Machine-learning estimates, not calculations

Q: What does ML-predicted r2SCAN+rVV10 give for tetragonal NbP(001) covered by cubic YbHg(100)?
A: The work of separation is 2.8 J/m².

Task: estimate the ML-predicted r2SCAN+rVV10 result for tetragonal CdZnTe2(001) [zincblende (100)] covered by NaCl-type NdTe(100) (remark: this method failed a lab check: work of separation).
Answer: work of separation 0.9 J/m²

Q: What does ML-predicted r2SCAN+rVV10 give for P4/mbm Hf3Si2(100) on C2/m TaSb2(20-1)?
A: The work of separation is 2.7 J/m².

Q: What does ML-predicted r2SCAN+rVV10 give for Be(0001) on MoO2(−101) (remark: this method has passed no lab check, and failed one on pairs that react)?
A: The work of separation is 2.8 J/m².

Q: What does ML-predicted r2SCAN+rVV10 give for orthorhombic OsAs2(101) covered by cubic LaS(100) (remark: this method failed a lab check: work of separation)?
A: The work of separation is 1.9 J/m².

Task: estimate the ML-predicted r2SCAN+rVV10 result for cubic Ni3Ge(100) covered by pyrochlore Bi2Ir2O7(100).
Answer: work of separation 2.6 J/m²

Q: What does ML-predicted r2SCAN+rVV10 give for cubic SrF2(110) covered by cubic MgTe2(110)?
A: The work of separation is 0.5 J/m².

Task: estimate the ML-predicted r2SCAN+rVV10 result for hexagonal Mg(0001) covered by cubic NbC(100).
Answer: work of separation 1.5 J/m²

Task: estimate the ML-predicted r2SCAN+rVV10 result for Pm-3m AuZn(100) on Fm-3m Ar(111) (remark: this method failed a lab check: work of separation).
Answer: work of separation 0.2 J/m²

Q: What does ML-predicted r2SCAN+rVV10 give for cubic BaS(100) covered by hexagonal Ho(0001) (remark: this method failed a lab check: work of separation)?
A: The work of separation is 0.9 J/m².

Task: estimate the ML-predicted r2SCAN+rVV10 result for P63/mmc WB2(0001) on Fm-3m Rh(100).
Answer: work of separation 6.5 J/m²

Q: What does ML-predicted r2SCAN+rVV10 give for orthorhombic GeSe(001) covered by orthorhombic K2PtS2(011)?
A: The work of separation is 0.3 J/m².

Q: What does ML-predicted r2SCAN+rVV10 give for Pnma TaVO5(100) on P-3m1 CaMg2Sb2(10-11)?
A: The work of separation is 0.5 J/m².

Task: estimate the ML-predicted r2SCAN+rVV10 result for hexagonal CaAgP(10-10) covered by tetragonal LuVO4(100).
Answer: work of separation 0.9 J/m²

Task: estimate the ML-predicted r2SCAN+rVV10 result for Pt3Sn(111) on Nb2C(0001) (remark: this method has passed no lab check, and failed one on pairs that react).
Answer: work of separation 4.8 J/m²

Q: What does ML-predicted r2SCAN+rVV10 give for α-SrUO4(01-12) covered by cubic V3Sb(111) (remark: this method failed a lab check: work of separation)?
A: The work of separation is 3.2 J/m².

Task: estimate the ML-predicted r2SCAN+rVV10 result for SiO2(100) (I-42d) covered by monoclinic HfZrO4(001) [ferroelectric hafnia (100)].
Answer: work of separation 2.5 J/m²

Q: What does ML-predicted r2SCAN+rVV10 give for tetragonal CdGeAs2(100) covered by trigonal Ti2O(01-11) (remark: this method failed a lab check: work of separation)?
A: The work of separation is 2.3 J/m².

Task: estimate the ML-predicted r2SCAN+rVV10 result for orthorhombic CsS(011) covered by cubic HoTe(100) (remark: this method failed a lab check: work of separation).
Answer: work of separation 0.3 J/m²

Q: What does ML-predicted r2SCAN+rVV10 give for Pm-3m HoMg(110) on P63/mmc Tm(10-10)?
A: The work of separation is 2 J/m².

Q: What does ML-predicted r2SCAN+rVV10 give for tetragonal Pb2ZrTiO6(100) [perovskite (110)] covered by α-Al(110) (remark: this method failed a lab check: work of separation)?
A: The work of separation is 1.7 J/m².

Q: What does ML-predicted r2SCAN+rVV10 give for rhombohedral MoS2(0001) covered by orthorhombic TiGe2(010) (remark: this method failed a lab check: work of separation)?
A: The work of separation is 0.4 J/m².

Task: estimate the ML-predicted r2SCAN+rVV10 result for α-MoB(001) covered by hexagonal Cd(0001).
Answer: work of separation 1.9 J/m²

Task: estimate the ML-predicted r2SCAN+rVV10 result for cubic FeCo(110) covered by fcc Au(110).
Answer: work of separation 3.3 J/m²

Q: What does ML-predicted r2SCAN+rVV10 give for hexagonal Ti2AlC(0001) covered by L12 VIr3(110)?
A: The work of separation is 6 J/m².

Q: What does ML-predicted r2SCAN+rVV10 give for trigonal La2O2S(0001) covered by β-Ta2N(11-2-1) (remark: this method failed a lab check: work of separation)?
A: The work of separation is 1.6 J/m².

Task: estimate the ML-predicted r2SCAN+rVV10 result for hexagonal LaZn5(10-10) covered by hexagonal Nb2GaC(0001).
Answer: work of separation 3.6 J/m²

Q: What does ML-predicted r2SCAN+rVV10 give for cubic Cu3Au(111) covered by hexagonal Nd(0001)?
A: The work of separation is 2.6 J/m².

Task: estimate the ML-predicted r2SCAN+rVV10 result for tetragonal NbAs(103) covered by 1T-PtTe2(0001).
Answer: work of separation 0.7 J/m²

Q: What does ML-predicted r2SCAN+rVV10 give for cubic FeSi(110) covered by hexagonal WS2(0001)?
A: The work of separation is 0.4 J/m².

Task: estimate the ML-predicted r2SCAN+rVV10 result for hexagonal Mg(0001) covered by AlB2-type YbSi2(10-11).
Answer: work of separation 1.3 J/m²

Task: estimate the ML-predicted r2SCAN+rVV10 result for rhombohedral RbYS2(0001) covered by hexagonal Ru(0001) (remark: this method failed a lab check: work of separation).
Answer: work of separation 0.4 J/m²